ML-r²SCAN gives triclinic V2OF5 (space group P1) a bulk modulus B0 of 34.8 GPa.